Values estimated by a neural network for known or invented materials.

[ML-r²SCAN] hexagonal Nb2AlN (P6_3/mmc): phonon contribution to the Helmholtz free energy (T = 50 K) = 55.8 meV/atom
[ML-r2SCAN+rVV10] MgMn7Ag8Te16 (P3): phonon contribution to the Helmholtz free energy (T = 50 K) = 18.3 meV/atom
[ML-r2SCAN+U] triclinic KLi4NbO5 (P-1): phonon contribution to the Helmholtz free energy (T = 50 K) = 71.8 meV/atom
[ML-r2SCAN+U] monoclinic Lu2MgMnO6 (P2_1/c): phonon contribution to the Helmholtz free energy (T = 50 K) = 68.6 meV/atom